Surrogate-model predictions

With estimated r2SCAN+rVV10, we obtain for a film of cubic FeNi3(110) on hexagonal Pt2B(0001) a work of separation of 3.71 J/m².